Surrogate-model predictions

We ran ML-estimated HSE06 on the Cl_N-P_B complex in BN (space group F-43m) and found that its fixed-charge binding energy for Cl_N(+2) + P_B(+2) → Cl_N–P_B(+4) is -3.1 eV.

When the Au_Si-Sn_Si pair in diamond cubic Si is calculated with ML-predicted HSE06, the binding energy of the complex formed via Au_Si(0) + Sn_Si(0) → Au_Si–Sn_Si(0) is 0.22 eV.

When Sr at a site normally held by C and the Ba-on-C substitution side by side in 3C-SiC is calculated with ML-predicted HSE06, the binding energy (positive if they attract) (between neutral defects) is 1.97 eV.

We ran ML-predicted HSE06 on an As atom occupying a Hf site next to a Ta atom occupying a Hf site in polar orthorhombic HfO2 and found that its association energy for As_Hf(-3) + Ta_Hf(-3) → As_Hf–Ta_Hf(-6) is -0.51 eV.

We ran ML-estimated HSE06 on the nearest-neighbour pair of Na substituting for Si and a single Ga atom replacing Si in hafnon, HfSiO4 and found that its stabilization energy of the pair in Ga_Si(-1) + Na_Si(+1) → Ga_Si–Na_Si(0) is 0.67 eV.

We ran surrogate HSE06 on one H atom in an interstitial position with an interstitial Li atom as its nearest neighbour in diamond and found that its complex binding energy with E_F at the conduction band's bottom is 2.13 eV.

When F at a site normally held by As directly beside Y at a site normally held by Ga in zinc-blende GaAs is calculated with ML-estimated HSE06, the binding energy (positive if they attract) (between neutral defects) is 1.17 eV.

We ran ML-predicted HSE06 on a complex of an iron atom at an interstitial site and an extra, interstitial potassium atom in zinc-blende GaP and found that its binding energy of the neutral pair is 0.17 eV.

When a single O vacancy adjacent to one As atom in place of a host O atom in bixbyite In2O3 (space group Ia-3) is calculated with ML-predicted HSE06, the binding energy associated with As_O(-1) + v_O(+2) → As_O–v_O(+1) is 1.56 eV.

We ran ML-HSE06 on niobium in place of one germanium atom next to a scandium atom occupying a germanium site in quartz-type GeO2 and found that its fixed-charge binding energy (q = +2) is 0.08 eV.

We ran ML-estimated HSE06 on the nearest-neighbour pair of the Ca_Ga substitutional defect and Y substituting for Ga in wurtzite GaN and found that its energy lowering upon pairing, Ca_Ga(+1) + Y_Ga(0) → Ca_Ga–Y_Ga(+1) is 0.07 eV.

We ran surrogate HSE06 on the Ge_Zr substitutional defect adjacent to the B_Zr substitutional defect in HfZrO4 (space group Pc) (an ordered alloy) and found that its complex binding energy with E_F at mid-gap is 0.55 eV.

We ran ML-estimated HSE06 on the 1NN complex of Fe at an interstitial site with the C_O substitutional defect in α-Al2O3 and found that its binding energy (positive if they attract) (C_O(-1) + Fe_i(+1) → C_O–Fe_i(0)) is 2.34 eV.

We ran ML-estimated HSE06 on a single Sb atom replacing Ga paired with one Zn atom in place of a host Ga atom at nearest-neighbour distance in β-Ga2O3 and found that its reaction energy gain for Sb_Ga(+2) + Zn_Ga(-1) → Sb_Ga–Zn_Ga(+1) is 0.95 eV.

When bromine substituting for oxygen paired with a missing silicon atom in alpha-quartz SiO2 is calculated with ML-predicted HSE06, the defect-pair binding energy for Br_O(+1) + v_Si(-3) → Br_O–v_Si(-2) is 6.46 eV.

We ran ML-estimated HSE06 on Ga on the Zr sublattice and Se at a site normally held by O side by side in monoclinic ZrO2 and found that its fixed-charge binding energy (q = +5) is 2.46 eV.

We ran ML-estimated HSE06 on Se at a site normally held by O adjacent to Cd on the Mg sublattice in rock-salt MgO and found that its binding energy (positive if they attract) (between neutral defects) is 0.27 eV.

We ran estimated DFT-HSE06 on a substitutional vanadium dopant paired with an interstitial Co atom in α-germanium and found that its binding energy (positive if they attract) (vanadium_Ge(+1) + Co_i(+1) → vanadium_Ge–Co_i(+2)) is 0.04 eV.

We ran ML-predicted HSE06 on a vacancy on the cadmium site beside germanium on the cadmium site in zinc-blende CdTe and found that its fixed-charge binding energy (q = -2) is 0.2 eV.

We ran surrogate HSE06 on the nearest-neighbour configuration of a single In atom replacing W and the S_W substitutional defect in 2H-WS2 (space group P63/mmc) and found that its binding energy (positive if they attract) (In_W(-1) + S_W(0) → In_W–S_W(-1)) is 0.33 eV.

We ran estimated HSE06 on Ca on the Mo site next to Ti on the Mo site in 2H-MoS2 (space group P63/mmc) and found that its neutral complex dissociation energy is 0.86 eV.

When the nearest-neighbour pair of one Li atom in place of a host Zn atom and Nb occupying one Zn site in InGaZnO4 (space group P2/m) (an ordered alloy) is calculated with ML-estimated HSE06, the binding energy of the pair in charge state +1 is 0.89 eV.

When Mg on Ce's site next to interstitial F in fluorite CeO2 is calculated with estimated HSE06, the pair binding energy (Mg_Ce(-2) + F_i(-1) → Mg_Ce–F_i(-3)) is 0.29 eV.

When a complex of substitutional Cl on the O sublattice and a Si atom occupying a Sn site in α-SnO is calculated with ML-HSE06, the binding energy (positive if they attract) (between neutral defects) is 0.14 eV.